## SrGa4Se7 [Pmn2_1, orthorhombic]
ML-r²SCAN results
bulk modulus B: 24.9 GPa

## La2Sn2O7 [Pna21], neutral Sn vacancy, Sn-rich
ML-r²SCAN results
E_form: 9.79 eV

## AgMg7Hg23BS32 [Cm, monoclinic]
ML-HSEsol results
estimated Eg: 0.95 eV

## K3Bi3US8 (11-26) [R-3m, rhombohedral]
ML-r2SCAN+rVV10 results
surface energy γ: 0.47 J m⁻²

## NaCdVO4 [Pnma, orthorhombic]
ML-r²SCAN results
static dielectric constant: 9.7

## Ti6Ni5Au2 (010) [C2/m, monoclinic]
ML-RPBE results
ΔE_Cl (RPBE): -2.18 eV

## TiGe2O6 [C2/c, monoclinic]
ML-r2SCAN+U and HSE06 results
static dielectric constant: 11.8

## Ni4Ge3As [Pm, monoclinic]
ML-r²SCAN results
estimated Eg: 0.00 eV

## La11Ir4In9 [Cmmm, orthorhombic]
ML-r²SCAN results
plasma energy: 2.41 eV

## Ba2Fe2CoO2Se2 (001) [I4/mmm, tetragonal], from the bulk band edges
ML-HSE results
VBM depth below vacuum: 4.03 eV

## CaSO4 (114) [I4_1/a, tetragonal]
ML-r²SCAN results
surface energy γ: 0.54 J m⁻²

## monolayer Sb2Te3 on Ru(10-11)
ML-r2SCAN+rVV10 results
work of separation without relaxation: 3.01 J m⁻²

## SrZn2In3 [R-3m, rhombohedral]
ML-r²SCAN results
plasma energy: 6.13 eV

## EuHoO3 [Pnma, orthorhombic]
ML-r²SCAN results
remark: 4f levels left out
estimated Eg: 0.45 eV

## W, neutral vacancy, W-rich growth conditions
ML-r²SCAN results
E_form: 3.76 eV

## Tl3BTe3 [P21/m], interstitial B
ML-DD-RSH-CAM results
remark: further charges may be stable
(0/-) acceptor level above the valence band: 0.67 eV

## YPtAu [I4mm], (110) surface
ML-r²SCAN results
r²SCAN adsorption energy of CO: -1.30 eV

## a-Mg24.2Al20.6O55.2
an ML model of a learned potential results
dens.: 2.90 g/cm3

## Ba0.5Pb0.5Hf0.75Ge0.25O3/LaScO3 heterostructure, pseudomorphic on LaScO3(001)
an ML model of a dielectric-dependent hybrid + spin-orbit coupling results
remark: this method failed a lab check
conduction band offset of the second layer with respect to the first layer: 1.45 eV

## Bi6GeSe10 [R-3m, rhombohedral], neutral Se monovacancy, Se-rich growth conditions
ML-r2SCAN+rVV10 results
E_form: 1.86 eV

## AgZn2AlS4 [I-42m], at 300 K
ML-r²SCAN results
κ_lat without phonon-isotope scattering: 4.4 W m-1 K-1

## CeY4Hf3O14 (101) [I-42m, tetragonal], from the bulk band edges
ML-r²SCAN results
VBM depth below vacuum: 6.43 eV

## HoRuB4 (221) [Cmmm, orthorhombic]
ML-r²SCAN results
electron work function: 4.12 eV

## InB7Sb8 [F-43m, cubic]
ML-r2SCAN+rVV10 results
E_form: 0.24 eV/atom